Machine-learning estimates, not calculations

* 4H-SiC, N_Si-O_C complex: surrogate HSE06 (remark: shallow levels aren't counted) energy of the +2/+1 transition below the conduction band bottom 2.66 eV
* wurtzite GaN, C on Ga's site next to Cu on Ga's site: surrogate HSE06 (remark: shallow levels aren't counted) distance of the +1/0 level below the conduction band 2.52 eV
* crystalline InGaZnO4, with Ga and Zn ordered in rows, Sn replacing an In atom paired with Zn at an In site: ML-predicted HSE06 (remark: shallow levels aren't counted) energy of the +1/0 transition below the conduction band bottom 2.68 eV
* BN (F-43m), complex of zirconium at a boron site and interstitial fluorine: surrogate HSE06 (remark: shallow levels aren't counted) charge transition level (+1/0) below the conduction band minimum 5.18 eV
* wurtzite ZnO, Be on Zn's site next to Mg on Zn's site: ML-predicted HSE06 (remark: shallow levels aren't counted) distance of the +1/0 level below the conduction band 2.4 eV